# Predictions of a model fitted to DFT for materials that may not exist

Al0.25In0.75As/GaSb0.4375As0.5625 heterostructure, pseudomorphic on CdSe0.5Te0.5(110) by ML-HSE06+SOC → estimated band gap Eg of the second layer 0.140 eV
In0.625Ga0.375As/In0.9375Al0.0625As0.5P0.5 on InP(001) by ML-HSE06+SOC → estimated band gap Eg of the second layer 0.96 eV
Zn0.9375Cd0.0625S0.1875Se0.8125/Ga0.3125In0.6875P heterostructure, pseudomorphic on GaAs(001) by ML-HSE06+SOC → estimated band gap Eg of the second layer 1.66 eV
Cd0.375Mg0.625S0.0625Te0.9375/GaSb0.5625P0.4375 heterostructure, pseudomorphic on GaSb(001) by ML-HSE06+SOC → estimated band gap Eg of the second layer 0.526 eV
AlSb0.9375As0.0625/InP0.25As0.75 heterostructure, pseudomorphic on InAs(001) by ML-HSE06+SOC → estimated band gap Eg of the second layer 0.480 eV
GaP/Ga0.75Al0.25P heterostructure, pseudomorphic on GaP(110) by ML-HSE06+SOC → estimated band gap Eg of the second layer 2.24 eV
GaSb/InAs0.8125P0.1875 on InAs(001) by ML-HSE06+SOC → estimated band gap Eg of the second layer 0.440 eV
Ga0.5In0.5As/Al0.6875In0.3125As heterostructure, pseudomorphic on AlP0.625Sb0.375(110) by ML-HSE06+SOC → estimated band gap Eg of the second layer 1.82 eV
Ga0.75In0.25As/Ga0.5625Al0.4375As heterostructure, pseudomorphic on In0.25Al0.75As(001) by ML-HSE06+SOC → estimated band gap Eg of the second layer 1.64 eV
Zn0.5625Mg0.4375Se0.9375Te0.0625/In0.0625Al0.9375As0.5625Sb0.4375 heterostructure, pseudomorphic on GaSb(001) by ML-HSE06+SOC → estimated band gap Eg of the second layer 1.35 eV
Ga0.75Al0.25As/Ga0.6875In0.3125As heterostructure, pseudomorphic on InP(001) by ML-HSE06+SOC → estimated band gap Eg of the second layer 0.603 eV
Ga0.4375In0.5625As/Ga0.5In0.5Sb heterostructure, pseudomorphic on InAs0.8125Sb0.1875(110) by ML-HSE06+SOC → estimated band gap Eg of the second layer 0.307 eV
Ga0.4375In0.5625As/Cd0.5Hg0.5S heterostructure, pseudomorphic on InP(001) by ML-HSE06+SOC → estimated band gap Eg of the second layer 1.16 eV
Ga0.3125Al0.6875Sb/In0.3125Al0.6875As0.1875Sb0.8125 heterostructure, pseudomorphic on GaSb(001) by ML-HSE06+SOC → estimated band gap Eg of the second layer 1.32 eV
Ga0.875In0.125As/In0.125Al0.4375Ga0.4375As heterostructure, pseudomorphic on GaAs(001) by ML-HSE06+SOC → estimated band gap Eg of the second layer 1.76 eV
InAs0.9375Sb0.0625/Zn0.625Mg0.375Se0.5625Te0.4375 on InAs(110) by ML-HSE06+SOC → estimated band gap Eg of the second layer 1.95 eV
Si0.03125Ge0.96875/In0.625Ga0.375P on Ge(110) by ML-HSE06+SOC → estimated band gap Eg of the second layer 1.75 eV
In0.25Al0.4375Ga0.3125N/AlN on GaN(10−10) by ML-HSE06+SOC → estimated band gap Eg of the second layer 4.87 eV
Ga0.375In0.625As/AlSb heterostructure, pseudomorphic on InP(001) by ML-HSE06+SOC → estimated band gap Eg of the second layer 1.05 eV
In0.625Al0.375P/In0.375Al0.625As0.5625P0.4375 on GaAs0.125Sb0.875(001) by ML-HSE06+SOC → estimated band gap Eg of the second layer 1.36 eV
Si0.90625Sn0.09375/Si0.15625Ge0.84375 on Si(001) by ML-HSE06+SOC → estimated band gap Eg of the second layer 0.553 eV
Ga0.9375In0.0625N/In0.0625Al0.875Ga0.0625N heterostructure, pseudomorphic on GaN(10−10) by ML-HSE06+SOC → estimated band gap Eg of the second layer 4.41 eV
In0.5Ga0.5As0.4375P0.5625/In0.5625Al0.3125Ga0.125P heterostructure, pseudomorphic on Si0.25Ge0.75(110) by ML-HSE06+SOC → estimated band gap Eg of the second layer 1.92 eV
Ge/Si0.8125Ge0.125Sn0.0625 heterostructure, pseudomorphic on Si(001) by ML-HSE06+SOC → estimated band gap Eg of the second layer 0.75 eV